Q: What does an ML model of a dielectric-dependent hybrid + spin-orbit coupling give for a β-(Al0.125Ga0.875)2O3/β-Al0.75In0.5Ga0.75O3 heterostructure, (−201) orientation, at the in-plane lattice constant of β-Al1.5Ga0.5O3 (remark: this method failed a lab check)?
A: The conduction band offset ΔEc (positive if lower in β-Al0.25Ga1.75O3) is -0.13 eV.

Q: What does an ML model of a dielectric-dependent hybrid + spin-orbit coupling give for NaTaO3/NaNb0.5Sb0.5O3 on SrZr0.25Sn0.75O3(001) (remark: this method failed a lab check)?
A: The conduction band offset ΔEc (positive if lower in NaTaO3) is -0.18 eV.